Estimates for ideal, clean interfaces

Within ML-r2SCAN+rVV10, orthorhombic Ti₉Se₂(100)/aragonite-type LaBO₃(101) (remark: this method failed a lab check: work of separation) is found to have a work of separation of 1.34 J/m².
pyrite-type PdAs₂(110)/cubic ZrMo₂(110) was studied in ML-r2SCAN+rVV10, where its work of separation equals 3.79 J/m².
Within ML-r2SCAN+rVV10, tetragonal TiAl(101)/monoclinic LaTaO₄(001) (remark: this method failed a lab check: work of separation) is found to have a work of separation of 1.27 J/m².
Within ML-r2SCAN+rVV10, CdSb-type ZnAs(001)/monoclinic HfSe₃(101) is found to have a work of separation of 0.44 J/m².
orthorhombic Nb₂B₃(010)/cubic PtSn₂(111) was studied in ML-r2SCAN+rVV10, where its work of separation equals 2.48 J/m².
Within ML-r2SCAN+rVV10, NiAl(110) deposited on PtSi(210) (remark: this method has passed no lab check, and failed one on pairs that react) is found to have a work of separation of 2.5 J/m².
Within ML-r2SCAN+rVV10, Pbam PbZrO3(100) on P-4m2 InGaAs2(100) [zincblende (110)] is found to have a work of separation of 0.75 J/m².
Within ML-r2SCAN+rVV10, cubic VH₂(110)/cubic CdSe(100) (remark: this method failed a lab check: work of separation) is found to have a work of separation of 1.01 J/m².
trigonal Ti₆O(0001)/rocksaline MgMoN₂(0001) was studied in ML-r2SCAN+rVV10 (remark: this method failed a lab check: work of separation), where its work of separation equals 2.26 J/m².
cubic ZnS(110)/chalcopyrite CuInTe₂(110) was studied in ML-r2SCAN+rVV10, where its work of separation equals 0.21 J/m².
Within ML-r2SCAN+rVV10, hexagonal SrPd₅(11-21)/orthorhombic Nb₃B₄(001) is found to have a work of separation of 3.89 J/m².
trigonal CaMg₂As₂(10-11)/rhombohedral MgAl₂Se₄(0001) was studied in ML-r2SCAN+rVV10, where its work of separation equals 0.25 J/m².
Pmmn Cu3Al(001) on Pnma SrCaGe(001) was studied in ML-r2SCAN+rVV10 (remark: this method failed a lab check: work of separation), where its work of separation equals 1.83 J/m².
Within ML-r2SCAN+rVV10, cubic HfB₁₂(111)/fcc Al(111) is found to have a work of separation of 3.26 J/m².
Within ML-r2SCAN+rVV10, cubic TmMg(100)/monoclinic Ni₃Sn₄(100) is found to have a work of separation of 3.42 J/m².
fcc Au(111)/orthorhombic Ag₂SO₄(001) was studied in ML-r2SCAN+rVV10 (remark: this method failed a lab check: work of separation), where its work of separation equals 0.98 J/m².